Values estimated by a neural network for real and hypothetical materials:

ML-r²SCAN with HSE06 band edges gives Sc3CoC4 on CdTe(001) (remark: this method failed a lab check) an electron injection barrier of 0.19 eV.
ML-r²SCAN gives In2(CN2)3 (P63/mcm) (remark: without LO-TO splitting) a highest Γ-point phonon frequency of 2288 cm^-1.
ML-HSE06 gives Li3Cu2Ag3O4 (R-3m) a high-frequency relative permittivity of 5.30.
ML-r²SCAN predicts that amorphous SiO2/HfO2 with a mixed-oxide dipole layer (50% Sc, 50% W) (remark: a learned potential made the glass; this method failed a lab check; the HfO2 is largely crystalline) has a threshold voltage shift ΔV_th of -0.140 V.